# Neural-network predictions for materials that may not exist (not first-principles results)

- Fe2InCoO6 (space group P-3m1): ML-r2SCAN meta-GGA bulk elastic modulus 204 GPa
- a-Nb<sub>51</sub>H<sub>49</sub> (at.%, mass density 2.001 g cm⁻³): ML-r2SCAN+rVV10 (remark: a learned potential made the glass) modulus of elasticity 135 GPa
- GaCs<sub>2</sub>NaF<sub>6</sub> (space group R3m): ML-r2SCAN meta-GGA valence-band hole effective mass 19.4 m₀
- SrGe<sub>2</sub> (space group I4<sub>1</sub>/amd), (1 1 0) face: ML-r2SCAN meta-GGA vacuum work function 3.43 eV